Y2ZnGePAu (P2/c, monoclinic)
functional: ML-DFT-r2SCAN
estimated band gap: 0.00 eV

Pd3Sn/InGaAs2(001) stack
functional: ML-r²SCAN with HSE06 band edges
remark: this method failed a lab check
electron barrier: 0.03 eV

Cr2(TeS3)3 (Pnma)
functional: ML-DFT-r2SCAN
shear modulus: 12.9 GPa

Mg2HgCdS4 (I-42m), In on Cd's site, in the growth that favours it most
functional: ML-r²SCAN with HSE06 band edges
remark: further charges may be stable
formation energy with Fermi level in mid gap: -0.29 eV

4H-SiC/amorphous Ca0.7La0.3O1.15 interface
functional: ML-r²SCAN with hybrid band edges
remark: a learned potential made the glass; this method failed a lab check
electron barrier: -0.49 eV

CaAcAsH2 (Cmcm, orthorhombic)
functional: ML-DFT-r2SCAN
electron effective mass: 0.35 electron masses

titanium aluminide (101) on B-type pentoxide-structured tantalum pentoxide (110)
functional: ML-r²SCAN+rVV10 with HSE06 band edges
electron barrier: 0.75 eV

trigonal CaCd2Sb2(0001)/tetragonal hafnium oxide (001) heterojunction
functional: ML-r²SCAN+rVV10 with HSE06 band edges
valence offset (film less substrate): 5.08 eV

tantalum(110) on rock salt-structured scandium nitride (001)
functional: ML-r²SCAN+rVV10
remark: this method failed a lab check
work of separation: 2.22 J/m²

Y8Bi5Cd3Te24(001) surface (Cm, monoclinic)
functional: ML-RPBE
adsorption energy of C by RPBE: 4.11 eV

glassy Te52S32Ga16
functional: ML-r²SCAN+D3
remark: a learned potential made the glass
formation energy: -0.20 eV/atom

cubic tin telluride (100)/hexagonal aluminum nitride (10-10) heterojunction
functional: ML-r²SCAN+rVV10 with HSE06 band edges
valence offset (film less substrate): 3.03 eV

fcc thorium(100)/tetragonal Ag2BaGeS4(100) interface
functional: ML-r²SCAN+rVV10
remark: this method failed a lab check
work of separation: 2.24 J/m²

P41212 Ti5Si4(001) on I4/mcm Ta2Si(101)
functional: ML-r²SCAN+rVV10
remark: this method failed a lab check
work of separation: 4.33 J/m²

Sm4Mo4O11 (R3)
functional: ML-DFT-r2SCAN
shear modulus: 55 GPa

Sr2LaN2F(100) surface (Pnma, orthorhombic), from the bulk band edges
functional: ML-DFT-r2SCAN
ionization energy: 2.17 eV

orthorhombic titanium monosilicide (110)/rhombohedral AgScO2(01-12) interface, coincidence cell 2
functional: ML-r²SCAN+rVV10 with HSE06 band edges
remark: this method failed a lab check
electron barrier: 1.04 eV

interface of Cd0.125Zn0.875O with Al0.0625Ga0.9375N grown on ZnO(10−10)
functional: ML-HSE06 + SOC
remark: this method failed a lab check
electron barrier from the first layer into the second: 0.63 eV

FrPO2 (C2/c), at 300 K
functional: ML-DFT-r2SCAN
isotopically pure lattice thermal conductivity: 1.05 W/(m K)

Ba6CaLaCo3Ag (Pm, monoclinic)
functional: ML-DFT-r2SCAN
formation energy: 0.09 eV per atom

W4RhFe3 (Pmmm, orthorhombic)
functional: ML-DFT-r2SCAN
plasma frequency: 4.60 eV

cubic gallium phosphide (110)/cubic magnesium sulfide (100) heterojunction
functional: ML-r²SCAN+rVV10 with HSE06 band edges
valence offset (film less substrate): 1.24 eV

amorphous Si83La17 oxide
functional: ML-DFT-r2SCAN
remark: a learned potential made the glass
estimated gap with tail states: 4.55 eV

PuHf3ZrTi3O16 (Pmn2_1, orthorhombic)
functional: ML-DFT-r2SCAN
static dielectric constant: 43.4

LiNb2Te4 (P-1, triclinic)
functional: ML-DFT-r2SCAN
estimated band gap: 0.00 eV

Ta (Im-3m), dilute V solute
functional: ML-DFT-r2SCAN
heat of solution from its element: 0.31 eV

Ca2(Te2O5)(TeO3) (P-1), Pd on O's site
functional: ML-DFT-HSE06
remark: further charges may be stable
transition level above valence band (0/-1): 2.82 eV

iridium(111) on BaO-terminated cubic perovskite-structured barium zirconate (001)
functional: ML-r²SCAN+rVV10 with HSE06 band edges
electron barrier: 2.52 eV

Dy3Ba4Sn4(011) surface (Immm, orthorhombic)
functional: ML-RPBE
adsorption energy of C by RPBE: 2.45 eV

glassy Y0.54Si0.46O1.11N0.41
functional: ML-DFT-r2SCAN
remark: a learned potential made the glass
formation energy: -2.87 eV/atom

Fe4Sb6O13 (P6_3/m, hexagonal)
functional: ML-HSE06, on the structure from r²SCAN+U
electronic permittivity: 4.64

Pd6Pt2Ga (Fmmm, orthorhombic)
functional: ML-DFT-r2SCAN
formation energy: -0.23 eV per atom